Neural-network predictions for possibly hypothetical materials (not first-principles results):

Compound	Symmetry	Theory	Remark	Result
SrCdI4(110) surface	Cmcm	ML-r2SCAN meta-GGA	-	E_vac − E_VBM 6.79 eV
indium phosphide with a Lu2Zn2O5 overlayer	-	ML-r2SCAN with hybrid band edges	a learned potential made the glass; this method failed a lab check	conduction band offset (Lu2Zn2O5 minus InP) 1.26 eV